Values estimated by a neural network for known or invented materials

Within ML-r²SCAN with hybrid band edges, amorphous Tm0.7Ta0.3O1.8 on GaN (remark: a learned potential made the glass; this method failed a lab check; 4f levels left out) is found to have a conduction band offset (Tm0.7Ta0.3O1.8 relative to GaN) of 1.65 eV.
monoclinic Y5PdSe4 (yttrium palladium selenide) in C2/m was studied in ML-r²SCAN, where its modulus of elasticity in shear equals 38.8 GPa.
Within ML-r²SCAN+rVV10, a (021)-oriented orthorhombic Sc-Mn compound Sc2Mn3 surface in Cmce is found to have an electron work function of 3.24 eV.
a (10-13)-oriented trigonal Na-Ti-Ir compound NaTi2Ir3 surface in P-3m1 was studied in ML-r²SCAN, where its surface energy per unit area equals 1.97 J/m².
Within ML-r²SCAN+rVV10, the (001) surface of TiSe3 in P21/m is found to have an electron work function of 5.18 eV.
Within ML-r²SCAN+rVV10, amorphous Ta38Co38Al24 oxynitride with 11% N (remark: a learned potential made the glass) is found to have an energy of formation ΔEf of -2.54 eV/atom.
Within ML-r²SCAN, NbO in P21/c (remark: without LO-TO splitting) is found to have a highest phonon wavenumber at q = 0 (without LO–TO splitting) of 579 1/cm.
Within ML-r²SCAN+rVV10 with HSE06 band edges, NbPd3(001) (I4/mmm)/AlPO4(0001) (P3121) (remark: this method failed a lab check) is found to have an electron injection barrier of 2.80 eV.
Within ML-SCAN, Al3O3(BO3) in P63/m is found to have a predicted band-gap energy of 5.56 eV.
largely disordered Hf3Pd on amorphous Al2O3 was studied in ML-r²SCAN (remark: a learned potential made the glass; this method failed a lab check), where its metal gate effective work function equals 3.66 eV.
I41/a CaMoO4(001) on P63/mmc MoTe2(0001), fit 2 was studied in ML-r²SCAN+rVV10 with HSE06 band edges, where its valence band discontinuity ΔEv (positive if higher in CaMoO4) equals -3.30 eV.
Within ML-DD-RSH-CAM, F vacancy in Ca2InO3F in P4/nmm (remark: further charges may be stable) is found to have a (+/0) thermodynamic transition level above the valence band edge of 4.25 eV.